Machine-learning estimates, not calculations

- Pm-3m ScAl3(111) on P-3m1 HfSe2(0001): ML-r²SCAN+rVV10 (remark: this method failed a lab check: work of separation) work of separation (WoS) 0.6 J/m²
- RhSi(001)/Cu(001) interface: ML-r²SCAN+rVV10 (remark: this method has passed no lab check, and failed one on pairs that react) interfacial cleavage energy 2.9 J/m²
- P-31c Ti3O(0001) on P63/mmc Be(0001): ML-r²SCAN+rVV10 work of separation (WoS) 4.1 J/m²
- Pm-3m LaSn3(100) on Pm-3n Nb3Au(100): ML-r²SCAN+rVV10 work of separation (WoS) 3 J/m²
- cubic HfW2(110)/bcc Nb(110) junction: ML-r²SCAN+rVV10 work of separation (WoS) 4.7 J/m²
- trigonal Ta2C(0001)/tetragonal TiGa3(112) junction: ML-r²SCAN+rVV10 work of separation (WoS) 4.1 J/m²
- oP10-CrB4(101)/cubic TiRu(100) junction: ML-r²SCAN+rVV10 work of separation (WoS) 4.2 J/m²
- rhombohedral Ti8C5(01-15)/bcc Ta(110) junction: ML-r²SCAN+rVV10 work of separation (WoS) 3.9 J/m²